Estimates for ideal, clean interfaces

1. magnesium bromide (0001) (P-3m1) with an yttrium diboride (10-10) (P6/mmm) overlayer: surrogate r2SCAN+rVV10 (remark: this method failed a lab check: work of separation) ideal work of separation (W_sep) 0.5 J/m^2
2. silver bromide (110) (Fm-3m) with a Ga7Te10 (01-12) (R32) overlayer: surrogate r2SCAN+rVV10 ideal work of separation (W_sep) 0.6 J/m^2
3. Pb(111) on N-ended TaN(10−12) (tungsten carbide structure): surrogate r2SCAN+rVV10 (remark: this method has passed no lab check, and failed one on pairs that react) separation work 1 J/m^2
4. TmNiSb (110) (F-43m) with a HfW2 (110) (Fd-3m) overlayer: surrogate r2SCAN+rVV10 (remark: this method failed a lab check: work of separation) ideal work of separation (W_sep) 3.4 J/m^2